Estimates, from a fitted model

For each compound: ML-estimated room-temperature thermal conductivity [W/(m K)]; ML-estimated enthalpy of formation ΔH_f [eV/atom]; ML-estimated shear modulus [GPa]
Na3Fe2Br7 is 0.84, -1.3, 8.9
Dy2Fe12P7 is 3.68, -0.68, 89
SnBrCl is 0.70, -1.0, 9.6
RbAg9Te5 is 0.204, -0.24, 12.1
ZnIn1.2Ga0.8Te4 is 1.92, -0.47, 18.6
ZrPS3 is 3.16, -1.2, 18.8
Ba2ErCu3Cl6 is 0.98, -1.8, 16.2
La2EuO4 is 2.03, -3.6, 47.0
Pd1.12Ir0.98Si0.72Ge0.18 is 9.7, -0.56, 71
Co3Pb2S2 is 1.47, -0.27, 35.1
Sr2MnNi2Sn2As6 is 5.9, -0.57, 31.8
AgEuSO is 1.77, -1.9, 33.4
BaAgSnS4 [Fd-3m] is 0.63, -1.0, 17.2
NbAlO3.92S0.08 is 1.88, -3.1, 79
Sb4C3 [P63/m] is 8.3, 0.57, 13.8
Hg0.92Be0.08Te is 0.87, -0.17, 15.0
CaAs12Fe4 is 3.29, -0.33, 78
CuSnF5.7H0.3 is 2.12, -2.3, 17.9
Y0.32Sc3.68GeS3 is 21.9, -1.8, 59
Ba4Gd3DyO10 is 1.18, -3.4, 48.6
SnP2Se3Cl8 is 0.73, -0.73, 6.3
AlTaFe2 is 19.2, -0.37, 149
CrSiCd3 [R-3] is 3.08, 0.03, 32.8
ScI3 is 1.24, -1.4, 9.2